ML estimates for possibly hypothetical materials

melt-quenched amorphous Si0.8Sc0.17Ta0.03O1.93 by ML-r2SCAN meta-GGA (remark: a learned potential made the glass) → formation energy -3.02 eV atom⁻¹
melt-quenched amorphous Al0.45Si0.29Ta0.19Ti0.07O1.87 by an ML model of a learned potential → mass density (ρ) 3.64 g cm⁻³
YNaGeO4 [Pnma], 300 K by ML-r2SCAN meta-GGA → isotope-pure lattice thermal conductivity (LTC) 5.1 W/m-K
Sn2Ba3Te5S2 [I4/mcm], (001) surface plane by ML-r²SCAN+rVV10 → E_vac − E_VBM 5.35 eV